Surrogate-model predictions

When single-layer BiOI in contact with Sb(011̄2) is calculated with ML-r2SCAN+rVV10, the unrelaxed work of adhesion is 0.3 J m⁻².

When single-layer TiS₃ in contact with HfSiS is calculated with ML-r2SCAN+rVV10, the unrelaxed work of adhesion is 0.3 J m⁻².

We ran ML-r2SCAN+rVV10 on monolayer InSe on AuAl2(111) and found that its unrelaxed work of adhesion is 0.5 J m⁻².

When single-layer arsenene in contact with Ag(100) is calculated with ML-r2SCAN+rVV10, the unrelaxed work of adhesion is 0.8 J m⁻².

We ran ML-r2SCAN+rVV10 on single-layer α-In₂Se₃ (octahedral In down) in contact with Zn(0001) and found that its unrelaxed work of adhesion is 0.5 J m⁻².

When single-layer WS₂ in contact with Ag(111) is calculated with ML-r2SCAN+rVV10, the unrelaxed work of adhesion is 0.6 J m⁻².

We ran ML-r2SCAN+rVV10 on single-layer PtSe₂ in contact with TiN(100) and found that its unrelaxed work of adhesion is 1.0 J m⁻².

When single-layer SnS₂ in contact with AuAl₂(111) is calculated with ML-r2SCAN+rVV10, the unrelaxed work of adhesion is 3.1 J m⁻².